Surrogate-model predictions

According to ML-r2SCAN+rVV10, Pm-3m NbIr3(111) on Pm-3m TiIr3(111) has a work of separation of 6.4 J/m².

According to ML-r2SCAN+rVV10, ZrPtGe(001) (Pnma) on top of TiW(111) (Fd-3m) [bcc (111)] has a work of separation of 4.7 J/m².